Estimates for ideal, clean interfaces

According to surrogate r²SCAN+rVV10, ZnF₂(100) (P4₂/mnm)/ScVO₄(110) (I4₁/amd) has a W_sep of 1.72 J/m^2. According to surrogate r²SCAN+rVV10, Ta₂Ni(110) (I4/mcm)/Ru₄Si₃(010) (Pnma) has a W_sep of 5.07 J/m^2. According to surrogate r²SCAN+rVV10, the Cu(001)–YTaO₄(010) interface (remark: this method failed a lab check: a work of adhesion's change between two substrates) has a W_sep of 0.87 J/m^2. At the surrogate r²SCAN+rVV10 level, P21/m Ir4Si5(001) on Pnma CaZrO3(010) (remark: this method failed a lab check: work of separation) shows a W_sep of 1.77 J/m^2.